Crystal  Functional  Remark  Density ρ [g/cm^3]
Cu₈P₁₀Zr₈₂ metallic glass  ML-DFT-r2SCAN  a learned potential made the glass  6.51
a-B₀.₆₂Al₀.₃₈OxNy (N/(N+O) = 0.44)  ML-r2SCAN+rVV10  a learned potential made the glass  2.47
a-La₂O₃-HfO₂-MgO-ZrO₂ (24.1 mol% HfO₂, 21.1 mol% MgO and 4.5 mol% ZrO₂, balance La₂O₃)  ML-r2SCAN+rVV10  a learned potential made the glass  6.48
amorphous Ge43P7Se22Te28  ML-r2SCAN+rVV10  a learned potential made the glass  5.02
a-Mg₀.₈₄Ti₀.₁₆O₁.₁₆  ML-r2SCAN+rVV10  a learned potential made the glass  3.14
a-Ga₁₃Ge₂₁Te₆₆  ML-r2SCAN+rVV10  a learned potential made the glass  5.38
amorphous Si95B5 oxynitride with 10% N  ML-r2SCAN+rVV10  a learned potential made the glass  2.28
a-TiO₂-Nb₂O₅ (25 mol% Nb₂O₅, balance TiO₂)  ML-r2SCAN+rVV10  a learned potential made the glass  4.20